Values estimated by a neural network for real and hypothetical materials

1. Mo$_{42}$B$_{58}$ glass: ML-r2SCAN (remark: a learned potential made the glass) formation energy -0.1 eV/atom
2. (110)-oriented orthorhombic MnTiO$_{4}$ surface (space group Cmmm, no. 65): ML-r2SCAN+U surface energy 1.2 J/m²
3. (11$\bar{2}$8)-oriented hexagonal La$_{2}$NS surface (space group P6$_{3}$/mmc, no. 194): ML-r2SCAN work function 2.3 eV
4. amorphous Si25Sb11S64: an ML model of a learned potential density 2.2 g/cm³
5. tetragonal Li$_{2}$CaGeO$_{4}$ (lithium calcium germanate) (space group I$\bar{4}$2m, no. 121): ML-r2SCAN mean lattice thermal conductivity with one isotope of each element at 300 K by the Boltzmann equation in r2SCAN 8 W/(m K)
6. Ta$_{3}$I$_{8}$ in bilayer form: ML-r2SCAN+rVV10 (remark: this method failed a lab check) work of separation 0.25 J/m²
7. Pu3CuSiSe7 (space group P63), Se vacancy, in the growth that favours it most: ML-r2SCAN with HSE06 band edges (remark: further charges may be stable) formation energy with Fermi level in mid gap 1.6 eV
8. AlGaP (Al content 31.25%)/GaAs heterojunction, strained to GaAs (110): ML-HSE06 with spin–orbit coupling (remark: this method failed a lab check) hole barrier from the first layer into the second -0.5 eV
9. triclinic C$_{17}$H$_{18}$O$_{3}$S (space group P$\bar{1}$, no. 2), migration of the C vacancy, ion charge: 3, path: the easiest: ML-r2SCAN on a learned potential's paths migration barrier 1.0 eV
10. Pnma LaYO3(001) on F-43m ErAuSn(110): ML-r2SCAN+rVV10 with HSE06 band edges (remark: 4f levels left out) valence offset (film less substrate) -3.7 eV
11. β-AlGaO$_{3}$/β-(Sc$_{0.375}$Lu$_{0.625}$)$_{2}$O$_{3}$ heterojunction, strained to β-Ga$_{2}$O$_{3}$ (010): an ML model of a dielectric-dependent hybrid with spin–orbit coupling (remark: this method failed a lab check) electron barrier from the first layer into the second 0.9 eV
12. Ni$_{3}$Co gate electrode on a-ZrO$_{2}$: ML-r2SCAN (remark: a learned potential made the glass) unrelaxed work of separation 2.0 J/m²
13. monoclinic Al$_{8}$In$_{2}$Sn (space group C2/m, no. 12): ML-r2SCAN shear modulus 19 GPa
14. ScGaCuO4 (space group P-6m2): ML-r2SCANh static dielectric constant 15
15. (0001)-oriented rhombohedral Sc$_{2}$AsSe surface (space group R$\bar{3}$m, no. 166): ML-RPBE adsorption energy of C by RPBE 3.0 eV
16. amorphous SiO2/HfO2 with an oxide layer of 75% Ti and 25% Zr: ML-r2SCAN (remark: a learned potential made the glass; this method failed a lab check; the HfO2 is largely crystalline) threshold shift -0.07 V
17. (0001)-oriented trigonal Li$_{13}$MgScHf$_{6}$N$_{14}$ surface (space group P3, no. 143): ML-r2SCAN surface energy 0.7 J/m²
18. BaPa2O6 (space group C2/m), (13-1) surface, from the bulk band edges: ML-r2SCAN ionization potential 6.2 eV
19. orthorhombic Sc$_{6}$Co$_{2}$Zn (space group Immm, no. 71): ML-r2SCAN formation energy -0.2 eV per atom
20. film of AgZn on Ge(001): ML-r2SCAN with HSE06 band edges (remark: this method failed a lab check) electron barrier 0.7 eV
21. (10$\bar{1}$0)-oriented hexagonal Li$_{6}$Pd$_{5}$As surface (space group P$\bar{6}$2m, no. 189): ML-r2SCAN surface energy 1.0 J/m²
22. orthorhombic Zn$_{10}$Fe$_{7}$Sn$_{7}$ (space group Imm2, no. 44): ML-r2SCAN formation energy 0.1 eV per atom
23. Sr0.5Pb0.5Hf0.5Sn0.5O3/BaZrO3 on BiSc0.5Lu0.5O3(001): an ML model of a dielectric-dependent hybrid with spin–orbit coupling (remark: this method failed a lab check) electron barrier from the first layer into the second 0.0 eV
24. rhombohedral BiSc$_{3}$S$_{6}$ (space group R3, no. 146): ML-r2SCAN+rVV10 shear modulus 32 GPa
25. GaAsSb (Sb content 62.5%)/Al$_{0.75}$Ga$_{0.25}$As$_{0.0625}$Sb$_{0.9375}$ heterojunction, strained to GaSb (001): ML-HSE06 with spin–orbit coupling (remark: this method failed a lab check) electron barrier from the first layer into the second 0.8 eV
26. (301)-oriented tetragonal K$_{4}$TeAt$_{2}$ surface (space group I4/mmm, no. 139): ML-RPBE adsorption energy of C by RPBE 4.8 eV
27. Ni2P on O-terminated diamond(001): ML-r2SCAN with HSE06 band edges (remark: this method failed a lab check) electron barrier 3.0 eV
28. a-Zr$_{0.6}$Si$_{0.4}$O$_{2}$/Si gate stack: ML-r2SCAN with hybrid band edges (remark: a learned potential made the glass; this method failed a lab check) electron barrier 1.6 eV
29. InGaAs (In content 31.25%)/InAlAs (In content 81.25%) heterojunction, strained to InP (001): ML-HSE06 with spin–orbit coupling (remark: this method failed a lab check) electron barrier from the first layer into the second 0.1 eV
30. rhombohedral Sr$_{6}$CaSn(BO$_{3}$)$_{6}$ (space group R$\bar{3}$, no. 148): ML-r2SCAN mean lattice thermal conductivity with one isotope of each element at 300 K by the Boltzmann equation in r2SCAN 1.7 W/(m K)
31. tetragonal Rh$_{5}$AuGa$_{4}$ (space group P4/mmm, no. 123): ML-r2SCAN formation energy -0.6 eV per atom
32. Al3RhAs (space group Cmcm), (170) surface: ML-r2SCAN surface energy 1.0 J/m²